Rough figures, taken from calculations and perturbed at random

According to approximate HSE06, the nearest-neighbour pair of a single Ta atom replacing Hf and C on the O sublattice in baddeleyite-type HfO2 has a neutral complex dissociation energy of 2.47 eV.
According to approximate HSE06, the Ni interstitial directly beside substitutional As on the Si site in diamond cubic Si (space group Fd-3m) (remark: As_Si–Ni_i(0) is lower with its parts further apart) has a binding energy evaluated at the conduction band's bottom of -0.11 eV.